Machine-learning estimates, not calculations

At the surrogate HSE06 level, the (Ga_Al–Mn_Al) defect complex in 2H-aluminum nitride shows an Eb for Ga_Al^× + Mn_Al^•• -> (Ga_Al-Mn_Al)^•• (positive if bound) of -0.01 eV.

At the ML-predicted HSE06 level, the (N_O–H_i) defect complex in romarchite (stannous oxide) shows an Eb for neutral defects (positive if bound) of 1.61 eV.

At the surrogate HSE06 level, migration of the Ag interstitial in cubic C (carbon) [#227] (diamond-cubic, charge state 0) shows a migration barrier of 1.77 eV.

At the surrogate HSE06 level, the (W_In–Be_i) defect complex in bixbyite indium(III) oxide [#206] shows an Eb for W_In^••• + Be_i^•• -> (W_In-Be_i)^••••• (positive if bound) of -1.89 eV.

At the estimated HSE06 level, the (Fe_In–K_i) defect complex in zinc-blende indium(III) phosphide (remark: shallow levels aren't counted) shows a (0/1+) CTL above the VBM of 0.34 eV.

According to ML-HSE06, the (F_O–O_i) defect complex in monoclinic zirconium dioxide [#14] has an Eb for Fermi energy at the conduction band edge (positive if bound) of 0.98 eV.

At the estimated HSE06 level, F on Ca's site next to interstitial C in CaF2 [Fm-3m] shows an Eb for F_Ca′ + C_i^• -> (F_Ca-C_i)^× (positive if bound) of 3.85 eV.

At the ML-estimated HSE06 level, S on O's site next to interstitial H in theta-Al2O3 [C2/m] shows an Eb for S_O^•• + H_i^• -> (S_O-H_i)^••• (positive if bound) of -0.91 eV.

At the ML-estimated HSE06 level, S on O's site next to Zn on Sc's site in cubic Sc2O3 [Ia-3] (remark: shallow levels aren't counted) shows a (1+/3+) CTL above the VBM of 1.88 eV.

At the ML-predicted HSE06 level, the (Hf_Si–Zn_Zr) defect complex in zircon-type ZrSiO4 (remark: shallow levels aren't counted) shows a (2-/1-) CTL above the VBM of 1.37 eV.

According to ML-HSE06, P on Se's site next to Sr on Zn's site in zinc-blende ZnSe [F-43m] has an Eb for Fermi energy at the conduction band edge (positive if bound) of 0.06 eV.

At the estimated HSE06 level, Mg on Ge's site next to Y on Ge's site in zinc-blende SiGe [F-43m] (an ordered alloy) shows an Eb for Mg_Ge^× + Y_Ge^• -> (Mg_Ge-Y_Ge)^• (positive if bound) of 0.89 eV.

At the ML-estimated HSE06 level, the (N_O–Ta_Ge) defect complex in α-quartz germania (remark: shallow levels aren't counted) shows a (2+/3+) CTL above the VBM of 0.74 eV.

According to surrogate HSE06, Sr on Zn's site next to a vacancy of Ga in InGaZnO4 [P2/m] (an ordered alloy) (remark: shallow levels aren't counted) has a (3-/0) CTL above the VBM of 1.81 eV.

At the ML-HSE06 level, a pair made of substitutional Al and interstitial vanadium in silicon-I shows an Eb for Fermi energy at the conduction band edge (positive if bound) of 0.55 eV.

According to ML-estimated HSE06, the (As_Si–N_i) defect complex in quartz (silicon dioxide) [#154] has an Eb for As_Si^• + N_i^•• -> (As_Si-N_i)^••• (positive if bound) of -2.21 eV.